Estimates, from a fitted model

compound | ML-estimated c lattice parameter [Å]
CdZrN2 (No. 122) is 9.3
Tl2CdGeSe4 (No. 121) is 6.9
R-3c Ba6Tl5N is 15.2
R3m Mo0.39Ta0.61Se2 is 21.1
P63/m Ca3CuC3 is 5.9
lithium gadolinium fluoride (No. 88) is 10.0
BaGdCoO4 (No. 139) is 11.8
HfSn3 (No. 123) is 6.1